{"compound": "amorphous Si69Sc31 oxide", "method": "ML-HSE06", "remark": "a learned potential made the glass", "estimated band gap including tail states [eV]": 5.63}